Estimated by a model fitted to DFT

carbon(0001) [P6_3/mmc]/lithium iodide (100) [Fm-3m] by surrogate r2SCAN+rVV10 (remark: this method failed a lab check: work of separation) → separation work 0.22 J/m2
Hf3Si2(100) [P4/mbm]/antimony triiodide (10-11) [R-3] by surrogate r2SCAN+rVV10 (remark: this method failed a lab check: work of separation) → separation work 2.59 J/m2
silver(111) [Fm-3m]/lead metaantimonate (11-20) [P-31m] by surrogate r2SCAN+rVV10 (remark: this method failed a lab check: work of separation) → separation work 1.11 J/m2
titanium(0001)/olivine-type beryllium aluminate (100) by surrogate r2SCAN+rVV10 (remark: this method failed a lab check: a work of adhesion's change between two substrates) → ideal work of separation (W_sep) 2.39 J/m2
palladium diarsenide (111) [Pa-3]/PdCoO2(0001) [R-3m] by surrogate r2SCAN+rVV10 → separation work 3.89 J/m2
F-43m ZnSe(111)B on Cmcm AgCuS(001) by surrogate r2SCAN+rVV10 → separation work 1.55 J/m2
Bi3Se4(0001) [R-3m]/scandium monoselenide (100) [Fm-3m] by surrogate r2SCAN+rVV10 → separation work 0.89 J/m2
strontium yttrium oxide (001) [Pnma]/SrCaSi(100) [Pnma] by surrogate r2SCAN+rVV10 → separation work 0.91 J/m2
nickel(111) [Fm-3m]/copper indium diselenide (103) [I-42d] by surrogate r2SCAN+rVV10 (remark: this method failed a lab check: work of separation) → separation work 2.1 J/m2
silicon ditelluride (0001) [P-3m1]/zinc diphosphide (001) [P4_32_12] by surrogate r2SCAN+rVV10 (remark: this method failed a lab check: work of separation) → separation work 0.45 J/m2
Ta5B6(010) [Cmmm]/chromium(111) [Im-3m] by surrogate r2SCAN+rVV10 → separation work 4.88 J/m2
bismuth oxyselenide (101) [I4/mmm]/potassium peroxide (110) [Cmce] by surrogate r2SCAN+rVV10 → separation work 0.72 J/m2
zinc metatitanate (0001) [R-3]/cadmium selenide (0001)A [P6_3mc] by surrogate r2SCAN+rVV10 → separation work 0.71 J/m2
4H SiC(10-10) on Pmn21 Cu2HgSiS4(110) by surrogate r2SCAN+rVV10 → separation work 1.81 J/m2
lithium iodide (110) [Fm-3m]/gallium oxide (100) [C2/m] by surrogate r2SCAN+rVV10 → separation work 0.35 J/m2
barium(110)/O-terminated delafossite-type PtCoO2(0001) by surrogate r2SCAN+rVV10 (remark: this method has passed no lab check, and failed one on pairs that react) → ideal work of separation (W_sep) 4.25 J/m2